Neural-network predictions for known or invented materials (not first-principles results):

crystal	theory	remark	result
crystalline Tc3Al on amorphous HfO2	ML-r²SCAN	a learned potential made the glass	rigid work of separation 2.01 J/m^2
monolayer MoSSe (Se side down) on TiN(110)	ML-r2SCAN+rVV10	-	unrelaxed W_sep 1.11 J/m^2